# ML estimates

* Ni2Mg3 (space group P-3m1), neutral V_Ni center, Ni-rich conditions: ML-r²SCAN defect formation energy 0.62 eV
* Zr9TaNi15B6Au2(101) surface (space group P2/m): ML-r²SCAN surface energy 2.22 J/m²
* non-crystalline Ge0.12Te0.29Se0.59: ML-r2SCAN+rVV10 (remark: a learned potential made the glass) formation energy -0.01 eV/atom
* La3LuZr4O14 (space group R-3m): ML-r²SCAN (remark: without LO-TO splitting) top optical phonon 740 cm⁻¹
* AlVO4 (space group I-4), Sc_Al center: ML-r2SCAN with HSE06 band edges (remark: further charges may be stable) transition level above valence band (0/-1) 5.31 eV
* Na4GeO4 (space group P-1), As on Ge's site: ML-r2SCAN with HSE06 band edges (remark: further charges may be stable) transition level above valence band (0/-1) 3.86 eV
* NbPdTe5 (space group Pnma), (212) surface: ML-r2SCAN+rVV10 work function 4.87 eV
* 1L-MoSi2N4 in contact with hafnium (10-10): ML-r2SCAN+rVV10 unrelaxed work of separation 0.69 J/m²
* In0.25Al0.75Sb/Al0.1875Ga0.8125Sb on InP(001): ML-HSE06 + SOC (remark: this method failed a lab check) electron barrier from the first layer into the second 0.09 eV
* Li2Hf3Te6Pt7 (space group Cmmm): ML-r²SCAN bulk modulus 65 GPa
* amorphous Zn71Sn16Al13 oxide: ML-r2SCAN+rVV10 (remark: a learned potential made the glass) Young's modulus 106 GPa
* WFe3 deposited on a-ZrO2, with 7 O/nm² at the interface: ML-r²SCAN (remark: a learned potential made the glass; this method failed a lab check) effective work function 4.66 eV
* GeS (space group Pca2_1): ML-r2SCAN and r2SCAN+rVV10 static permittivity 15.1
* non-crystalline Al0.63Zr0.32Ge0.05O1.685: ML-r²SCAN (remark: a learned potential made the glass) static dielectric constant 13.2
* tin in contact with 6H-SiC (0001): ML-r²SCAN interface energy 1.60 J/m²
* Sc2Ni4RhV3 (space group P-4m2): ML-r²SCAN estimated band gap 0.00 eV
* PdCu3 (100) (Pm-3m)/molybdenum ditelluride (0001) (P6_3/mmc) stack: ML-r2SCAN+rVV10 (remark: this method failed a lab check) work of separation 1.25 J/m²
* SrHfO3/LaAl0.5Y0.5O3 on CaZrO3(001): an ML model of a dielectric-dependent hybrid + SOC (remark: this method failed a lab check) electron barrier from the first layer into the second 0.84 eV
* Ca2Y4FeSi2N14 (space group P-1): ML-r2SCAN and HSE06 electronic permittivity 6.10
* titanium (0001) deposited on magnesium silicon nitride (100) (β-NaFeO2 type): ML-r2SCAN+rVV10 with HSE06 band edges electron barrier 2.42 eV
* Sc2Mo3O12 (space group Pbcn), interstitial H: an ML model of the study of a defect (r2SCAN, against HSE06's band edges) (remark: further charges may be stable) defect's formation energy in mid-gap, under the growth that favours it 0.04 eV
* Na3W(CO3)2Cl (space group Fd-3): ML-r2SCAN+U (remark: without LO-TO splitting) top optical phonon 1552 cm⁻¹
* Li6VCl8 Suzuki phase: ML-r2SCAN+U+rVV10 mean electron mass 4.3 electron masses
* titanium (0001) deposited on indium tantalate (−111) (wolframite type): ML-r2SCAN+rVV10 with HSE06 band edges electron barrier 1.23 eV